Surrogate-model predictions

ML-r2SCAN+rVV10 gives a tetragonal barium calcium tungstate (112)/orthorhombic nickel ferrite (100) [spinel (110)] junction a work of separation of 2.75 J/m².

ML-r2SCAN+rVV10 gives P63mc ZnO(11-20) on R-3m Ba3V2O8(01-15) a work of separation of 0.86 J/m².

ML-r2SCAN+rVV10 predicts that P42/mnm MoO2(100) on Cmcm Sr2Ta2O7(010) (remark: this method failed a lab check: work of separation) has a work of separation of 0.53 J/m².

ML-r2SCAN+rVV10 gives a tetragonal hafnium dihydride (112)/cubic silver hexafluoroantimonate (110) junction (remark: this method failed a lab check: work of separation) a work of separation of 3.49 J/m².